{"formula": "Pd₆Mn₃Ge", "sg": "C2/m, No. 12", "xc": "ML-r²SCAN", "net magnetization [Bohr magnetons per atom]": 0.00}
{"formula": "SnPtPbF₆", "sg": "P312, No. 149", "xc": "ML-r2SCAN+U", "transverse wave speed cT [km/s]": 1.4}
{"formula": "Al₁₆Pt₉Ca₂", "sg": "Immm, No. 71", "xc": "ML-r²SCAN", "imaginary part of the dielectric constant due to interband transitions at 0.75 eV": 53}
{"formula": "InGa₄Pd", "sg": "C2/m, No. 12", "xc": "ML-r²SCAN", "imaginary part of the dielectric constant due to interband transitions at 0.5 eV": 108}
{"formula": "Ir₂InAgO₆", "sg": "Pnma, No. 62", "xc": "ML-r²SCAN", "Js [T]": 0.02}
{"formula": "C₁₀H₁₅LiO₂Se", "sg": "P1̄, No. 2", "xc": "ML-r2SCAN+rVV10", "energy separation ΔE to the next valence band [eV]": 0.05}
{"formula": "ThPo₃", "sg": "P2₁/m, No. 11", "xc": "ML-r2SCAN with spin–orbit coupling", "spin-splitting strength α in the conduction band [eV Å]": 0.000}
{"formula": "Ag₄Pd₂Ru", "sg": "Cmmm, No. 65", "xc": "ML-r²SCAN", "imaginary part of the dielectric constant due to interband transitions at 0.75 eV": 56}
{"formula": "BaSe₂", "sg": "I4/mcm, No. 140", "case": "S_Se, under the most favorable growth conditions for the defect", "xc": "ML-r2SCAN+rVV10 with HSE06 band edges", "remark": "further charges may be stable", "formation energy at the VBM for charge state -1 [eV]": 2.2}
{"formula": "Zr₈C₄O₃", "sg": "P1, No. 1", "xc": "ML-r²SCAN", "ZPVE [meV/atom]": 62}
{"formula": "LiCaSbTe₃", "sg": "P2₁/m, No. 11", "case": "Teᵢ", "xc": "ML-r2SCAN+rVV10 with HSE06 band edges", "remark": "further charges may be stable", "donor ionization energy (0/1+) [eV]": 1.0}
{"formula": "Li₂MgF₂", "sg": "I4/mmm, No. 139", "xc": "ML-r²SCAN", "ρ0λ along the best axis [×10⁻¹⁶ Ω m²]": 18}